Machine-learning estimates for materials that may not exist

Crystal	Symmetry	Method	Long-wavelength Δn
Ba2PbSnTe4	I-42m	ML-r²SCAN+rVV10 shifted to the HSE06 gap	0.26
Nd₃Si₆N₁₁	P4bm, tetragonal	ML-r²SCAN shifted to the HSE06 gap	0.04
CrAs₃O₉	Cc, monoclinic	ML-r²SCAN+U shifted to the HSE06 gap	0.03
BeRbKBr₄	P2₁/m, monoclinic	ML-r²SCAN+rVV10 shifted to the HSE06 gap	0.008